Within ML-r2SCAN+rVV10 shifted to the HSE06 gap, AlP3Sr3 (space group Pnma, no. 62) is found to have a direct absorption onset at α = 10 μm⁻¹ of 2.73 eV.

BaCaF8SnSr (space group P1, no. 1) was studied in ML-r2SCAN shifted to the HSE06 gap, where its direct absorption onset at α = 10 μm⁻¹ equals 5.64 eV.

C4H6BrLiN2 (space group Pca21, no. 29) was studied in ML-r2SCAN+rVV10 shifted to the HSE06 gap, where its direct absorption onset at α = 10 μm⁻¹ equals 6.31 eV.

Within ML-r2SCAN+U shifted to the HSE06 gap, CeCrNaO4 (space group Imma, no. 74) is found to have a direct absorption onset at α = 10 μm⁻¹ of 3.58 eV.

AsF15Ge6 (space group R-3, no. 148) was studied in ML-r2SCAN+rVV10 shifted to the HSE06 gap, where its direct absorption onset at α = 10 μm⁻¹ equals 5.45 eV.

CaFe2O10Sb2 (space group C2/m, no. 12) was studied in ML-r2SCAN+U shifted to the HSE06 gap, where its direct absorption onset at α = 10 μm⁻¹ equals 2.38 eV.

Ag2Al2As2S15 (space group P43212, no. 96) was studied in ML-r2SCAN shifted to the HSE06 gap, where its direct absorption onset at α = 10 μm⁻¹ equals 3.18 eV.

Ba2Pb2EuCu3O8 (space group P4/mmm) was studied in ML-r2SCAN shifted to the HSE06 gap, where its direct absorption onset at α = 10 μm⁻¹ equals 2.27 eV.